ML estimates for possibly hypothetical materials (not simulated directly):

## Ag2K2HfTe4 (silver potassium hafnium telluride) in C222, #21
ML-HSE06 results
predicted energy gap: 2.10 eV

## Cs2KGeF6 in Immm, #71
ML-HSE06 results
high-frequency dielectric constant ε_∞: 2.17

## Eu/ZnTe(110) metal-semiconductor junction
ML-r2SCAN results
specific interface energy γ_i: -3.95 J/m²

## amorphous Sn43In40Ga17 oxide
ML-r2SCAN results
remark: a learned potential made the glass
DC dielectric constant: 14.9

## amorphous aluminum silicon titanium oxynitride (Al0.52Si0.4Ti0.08O1.244N0.331)
ML-HSE06 results
remark: a learned potential made the glass
predicted gap with tail states: 3.56 eV

## Cr-Pd-Au compound CrPd2Au in P4/mmm, #123, Pd_Cr–Cr_Pd double antisite, charge: 0
ML-r2SCAN results
formation energy of a close antisite pair: 0.25 eV

## Na-Zn-Bi-Pt compound Na2ZnBi12Pt in C2/m, #12
ML-r2SCAN results
remark: without LO-TO splitting
top zone-centre optical mode: 178 cm⁻¹

## Cs2CrO4 (cesium chromium oxide) in Pnma, #62, (001) surface
ML-r2SCAN results
IP: 5.32 eV

## CuNiTe2 (copper nickel telluride) in P-1, #2
ML-r2SCAN results
Drude plasma energy ħΩ_p: 3.60 eV

## Ba2CoWO6 (barium cobalt tungsten oxide) in Fm-3m, #225, Co_W–W_Co double antisite, charge: 0
ML-r2SCAN+U results
formation energy of a close antisite pair: 3.56 eV

## Hf3Pt2Pd3 in Cmcm
ML-r2SCAN results
predicted energy gap: 0.00 eV

## C11H16Cl2Ge2O2Mg in P-1, #2
ML-r2SCAN+rVV10 results
m_e*: 4.3 m0

## Ti3Ge21RuSeO53 in C2/c, #15
ML-r2SCAN results
m_e*: 4.3 m0

## Mg3Ga2Se6 (magnesium gallium selenide) in R-3m, #166
ML-r2SCAN results
clamped-ion permittivity ε_∞ computed with the r2SCAN functional: 6.00

## Ni0.46W0.27La0.27 amorphous alloy
ML-r2SCAN results
remark: a learned potential made the glass
E_form: 0.07 eV atom⁻¹

## SnGeClF3 in Aem2
ML-HSE06 results
predicted energy gap: 4.51 eV

## Zr-Cd compound Zr2Cd in I4/mmm, #139, (001) surface
ML-r2SCAN results
work function: 3.71 eV

## 1L-MoSe2 channel with an a-GaO1.29N0.14 dielectric
ML-r2SCAN with hybrid band edges results
remark: a learned potential made the glass; this method failed a lab check
conduction band offset (CBO, barrier for electrons): -0.29 eV

## a-Hf0.65Lu0.18Zr0.17O1.91
ML-r2SCAN+rVV10 results
remark: a learned potential made the glass
E_form: -3.74 eV atom⁻¹

## C in R-3m, #166, isolated Y solute atom
ML-r2SCAN+rVV10 results
solution energy E_sol (elemental solute reference): 6.04 eV

## Hf3Ge3C in Fd-3m
ML-r2SCAN results
remark: without LO-TO splitting
top zone-centre optical mode: 579 cm⁻¹

## C6H9NO4 in P212121, neutral O vacancy, O-rich
ML-r2SCAN results
formation energy: 2.86 eV

## La2Zr2O7 in Fd-3m
ML-r2SCAN0 results
high-frequency dielectric constant ε_∞: 3.92

## ZrZn2/In2AsP(001) metal-semiconductor junction
ML-r2SCAN with HSE06 band edges results
remark: this method failed a lab check
φ_Bn: -0.13 eV

## amorphous silicon aluminum tantalum oxynitride (Si0.68Al0.29Ta0.03O1.36N0.34)
ML-r2SCAN results
remark: a learned potential made the glass
E_form: -2.52 eV atom⁻¹

## interface between HfCr and a-HfO2
ML-r2SCAN results
remark: a learned potential made the glass
unrelaxed work of adhesion: 3.68 J/m²

## Pt(100)/1L-TiS3 junction
ML-r2SCAN+rVV10 results
rigid work of separation: 2.16 J/m²

## InVSe4 in P-1, V vacancy
ML-r2SCAN with HSE06 band edges results
remark: further charges may be stable
(0/-) level relative to the valence band maximum: 0.92 eV

## Ca2TiSnSi2O10 in P-1, #2, point defect Sc_Ca
ML-HSE06 results
remark: further charges may be stable
(0/-) level relative to the valence band maximum: 4.82 eV

## BiTeI in C2/m
ML-r2SCAN results
clamped-ion permittivity ε_∞ computed with the r2SCAN functional: 9.9

## Fm-3m K2O(111) on P63/mmc BN(0001), fit 2
ML-r2SCAN+rVV10 with HSE06 band edges results
valence band discontinuity ΔE_v (positive if higher in K2O): 3.74 eV

## Lu5Sn3O (lutetium tin oxide) in P6_3/mcm, #193, neutral point defect V_O, O-rich
ML-r2SCAN results
formation energy: 5.98 eV